ML estimates for known or invented materials.

| Compound | Symmetry | Case | Theory | Remark | Result |
|---|---|---|---|---|---|
| monoclinic Sc2AlCrSe6 | C2/m | for T = 300 K | ML-r²SCAN+rVV10 | - | isotopically pure κ_ph 5 W/(m·K) |
| amorphous indium-germanium-antimony-sulfur (13 at.% In, 18 at.% Ge, 63 at.% Sb and 6 at.% S) | - | - | ML-r²SCAN+rVV10 | a learned potential made the glass | tensile modulus 39 GPa |
| orthorhombic K3Al2Sn3BiS9 | Pmm2 | (101) surface plane, from the bulk band edges | ML-r²SCAN+rVV10 | - | valence band maximum below the vacuum level 4.6 eV |
| monoclinic Dy4HgS7 | C2/m | (31-1) surface plane | ML-r²SCAN+rVV10 | 4f levels left out | valence band maximum below the vacuum level 5.6 eV |
| RbCl(100) deposited on CaF2(110) | - | - | ML-r²SCAN+rVV10 with HSE06 band edges | - | valence band discontinuity ΔE_v (positive if higher in RbCl) 1.9 eV |
| triclinic Ge3Si13 | P1 | Pd substitutional on Ge (PdGe), defect formation energy minimized over growth conditions | ML-r²SCAN with HSE06 band edges | further charges may be stable | formation energy with the Fermi level at midgap 2.3 eV |
| hexagonal Cu2BeGeTeSe3 | P63mc | (11-20) surface plane | ML-r2SCAN meta-GGA | - | surface energy per unit area 0.4 J/m^2 |
| La2MgSn9 | P4/mmm | neutral La vacancy, La-rich | ML-r2SCAN meta-GGA | - | defect formation energy 2.9 eV |
| junction between GaSb and In0.3125Al0.6875P (substrate: AlAs0.4375Sb0.5625(110)) | - | - | ML-HSE06 + spin-orbit coupling | this method failed a lab check | valence band discontinuity ΔE_v (positive if higher in GaSb) 1.3 eV |
| Zr6Ir2Au | I4/mmm | (110) surface | ML-r2SCAN meta-GGA | - | surface energy per unit area 1.7 J/m^2 |
| tetragonal RuSi2O6 | P42/mnm | - | ML-r2SCAN meta-GGA | - | shear modulus 184 GPa |
| Ba8Zr3Sb4S24 | I4/mmm | at 300 K | ML-r2SCAN meta-GGA | - | isotopically pure κ_ph 0.9 W/(m·K) |